Surrogate-model predictions

estimated r2SCAN+rVV10 gives Ni2Si(001) (Pnma) on CsAuCl3(001) (I4/mmm) (remark: this method failed a lab check: work of separation) a work of separation of 0.48 J/m².
estimated r2SCAN+rVV10 predicts that CaSe(100) (Fm-3m) on PtGeSe(010) (Pca2_1) has a work of separation of 0.67 J/m².
estimated r2SCAN+rVV10 gives VH2(111) (Fm-3m) on BaSb2O6(10-11) (P-31m) (remark: this method failed a lab check: work of separation) a work of separation of 1.86 J/m².
estimated r2SCAN+rVV10 predicts that BiVO4(110) (C2/c) on KF(100) (Fm-3m) has a work of separation of 0.33 J/m².
estimated r2SCAN+rVV10 gives Sr2Nb5O9(001) (P4/mmm) on Ba3TiS5(001) (I4/mcm) (remark: this method failed a lab check: work of separation) a work of separation of 0.87 J/m².
estimated r2SCAN+rVV10 gives P63/mmc Co(0001) on R-3m Ba3V2O8(0001) (remark: this method failed a lab check: work of separation) a work of separation of 0.43 J/m².
estimated r2SCAN+rVV10 predicts that NbIr3(100) (Pm-3m) on Ta2C(0001) (P-3m1) has a work of separation of 6.98 J/m².
estimated r2SCAN+rVV10 predicts that I4/mmm TiH2(101) on I-42d CdSiAs2(110) (remark: this method failed a lab check: work of separation) has a work of separation of 1.18 J/m².
estimated r2SCAN+rVV10 predicts that Pm-3m FeCo(110) on Pmmn Cu3Al(021) has a work of separation of 3.42 J/m².
estimated r2SCAN+rVV10 predicts that LaTe(100) (Fm-3m) on Ti3AlC(100) (Pm-3m) has a work of separation of 1.48 J/m².
estimated r2SCAN+rVV10 predicts that ZrB2(11-20) (P6/mmm) on LaCd(110) (Pm-3m) has a work of separation of 2.76 J/m².
estimated r2SCAN+rVV10 predicts that ZnS(110) (F-43m) on CuScO2(11-22) (P6_3/mmc) has a work of separation of 0.99 J/m².
estimated r2SCAN+rVV10 predicts that Ti(10-11) (P6_3/mmc) on BN(0001) (P6_3/mmc) (remark: this method failed a lab check: work of separation) has a work of separation of 1.02 J/m².
estimated r2SCAN+rVV10 predicts that the interface between Fe(110) and Li3PO4(010) (remark: this method failed a lab check: a work of adhesion's change between two substrates) has a work of separation of 0.81 J/m².
estimated r2SCAN+rVV10 predicts that Ni2Si(001) (Pnma) on Hf2Si(211) (I4/mcm) has a work of separation of 4.03 J/m².
estimated r2SCAN+rVV10 gives AuZn(111) (Pm-3m) on Bi2Te2Se(0001) (R-3m) (remark: this method failed a lab check: work of separation) a work of separation of 0.79 J/m².
estimated r2SCAN+rVV10 predicts that Mg(0001) (P6_3/mmc) on Si(100) (Fd-3m) (remark: this method failed a lab check: work of separation) has a work of separation of 1.86 J/m².
estimated r2SCAN+rVV10 predicts that TbAs(100) (Fm-3m) on V2B3(010) (Cmcm) has a work of separation of 2.76 J/m².
estimated r2SCAN+rVV10 predicts that P63/mmc Ho(0001) on Cmcm FeAl6(001) has a work of separation of 3.12 J/m².
estimated r2SCAN+rVV10 predicts that PtCoO2(0001) (R-3m) on TiIr3(111) (Pm-3m) has a work of separation of 6.41 J/m².
estimated r2SCAN+rVV10 gives HoRh(110) (Pm-3m) on NbGa3(101) (I4/mmm) a work of separation of 2.98 J/m².
estimated r2SCAN+rVV10 gives Fddd TiSi2(001) on Fm-3m Co2FeAl(100) a work of separation of 4.46 J/m².
estimated r2SCAN+rVV10 gives P4/mmm CuAu(110) on Pnma PtSi(011) a work of separation of 2.52 J/m².
estimated r2SCAN+rVV10 gives P4/nmm BiOF(001) on P63/mmc SrCuAs(10-10) a work of separation of 0.58 J/m².